Compound; Method; Remark; Static dielectric constant
amorphous hafnium boron silicon oxynitride (Hf0.82B0.14Si0.04O1.175N0.503); ML-r2SCAN; a learned potential made the glass; 19.7